Surrogate-model predictions

cubic ZrC(100)/rhombohedral LaAlO<sub>3</sub>(01-12)
functional: ML-r²SCAN+rVV10
remark: this method failed a lab check: work of separation
ideal work of separation: 1.08 J m⁻²

fcc Pd(100)/hexagonal Ru<sub>2</sub>B<sub>3</sub>(10-11)
functional: ML-r²SCAN+rVV10
ideal work of separation: 4.5 J m⁻²

R-3m Sb(0001) on I4/mmm Sr2TiO4(001)
functional: ML-r²SCAN+rVV10
remark: this method failed a lab check: work of separation
ideal work of separation: 0.37 J m⁻²

fcc Co(100)/MAX-phase Ti<sub>2</sub>GaN(10-10)
functional: ML-r²SCAN+rVV10
ideal work of separation: 2.59 J m⁻²

cubic OsSi(100)/rock-salt MgO(100)
functional: ML-r²SCAN+rVV10
ideal work of separation: 1.16 J m⁻²

β-K<sub>2</sub>SO<sub>4</sub>(001)/orthorhombic InS(010)
functional: ML-r²SCAN+rVV10
ideal work of separation: 0.2 J m⁻²

hexagonal NbAu<sub>2</sub>(10-11)/α-W(110)
functional: ML-r²SCAN+rVV10
ideal work of separation: 4.77 J m⁻²

cubic CdSe(100)/rhombohedral CaGa<sub>2</sub>As<sub>2</sub>(11-20)
functional: ML-r²SCAN+rVV10
ideal work of separation: 0.69 J m⁻²

orthorhombic LaAsTe(101)/orthorhombic PdP<sub>2</sub>O<sub>6</sub>(010)
functional: ML-r²SCAN+rVV10
ideal work of separation: 1 J m⁻²

α-CdP<sub>2</sub>(100)/perovskite YScO<sub>3</sub>(100)
functional: ML-r²SCAN+rVV10
ideal work of separation: 0.89 J m⁻²

tetragonal NbP(001)/B20 PdGa(100)
functional: ML-r²SCAN+rVV10
ideal work of separation: 3.51 J m⁻²

tetragonal Ta<sub>4</sub>N<sub>5</sub>(001)/tetragonal AuI(001)
functional: ML-r²SCAN+rVV10
remark: this method failed a lab check: work of separation
ideal work of separation: 0.69 J m⁻²

orthorhombic LaRh(010)/cubic NaF(100)
functional: ML-r²SCAN+rVV10
remark: this method failed a lab check: work of separation
ideal work of separation: 0.44 J m⁻²

cubic ScPt<sub>3</sub>(100)/monoclinic TaAs<sub>2</sub>(20-1)
functional: ML-r²SCAN+rVV10
ideal work of separation: 3.01 J m⁻²

NiAs-type RhTe(10-10)/hexagonal MoSe<sub>2</sub>(0001)
functional: ML-r²SCAN+rVV10
remark: this method failed a lab check: work of separation
ideal work of separation: 0.31 J m⁻²

tetragonal Ta<sub>2</sub>Ni(110)/orthorhombic BaZnF<sub>4</sub>(010)
functional: ML-r²SCAN+rVV10
remark: this method failed a lab check: work of separation
ideal work of separation: 1.18 J m⁻²

hexagonal SrPd<sub>5</sub>(10-10)/β-BeO<sub>2</sub>H<sub>2</sub>(101)
functional: ML-r²SCAN+rVV10
remark: this method failed a lab check: work of separation
ideal work of separation: 0.63 J m⁻²

rhombohedral CdCN<sub>2</sub>(01-12)/tetragonal Bi<sub>2</sub>OS<sub>2</sub>(001)
functional: ML-r²SCAN+rVV10
ideal work of separation: 0.41 J m⁻²

tetragonal Mo<sub>2</sub>B(001)/TiO<sub>2</sub>(112) [I4<sub>1</sub>/amd]
functional: ML-r²SCAN+rVV10
remark: this method failed a lab check: work of separation
ideal work of separation: 2.37 J m⁻²

P213 CoSi(110) on Fm-3m HoTe(100)
functional: ML-r²SCAN+rVV10
ideal work of separation: 1.74 J m⁻²

P63/mmc Tl(0001) on P6/mmm BaAg5(0001)
functional: ML-r²SCAN+rVV10
ideal work of separation: 1.38 J m⁻²

cubic TaIr<sub>3</sub>(100)/cubic CdTe(110)
functional: ML-r²SCAN+rVV10
remark: this method failed a lab check: work of separation
ideal work of separation: 2.4 J m⁻²

ferroelectric orthorhombic ZrO<sub>2</sub>(210)/trigonal GeO<sub>2</sub>(10-10)
functional: ML-r²SCAN+rVV10
ideal work of separation: 3.02 J m⁻²

TaN(10-10) [P-6m2]/chalcopyrite MgGeP<sub>2</sub>(101)
functional: ML-r²SCAN+rVV10
remark: this method failed a lab check: work of separation
ideal work of separation: 1.05 J m⁻²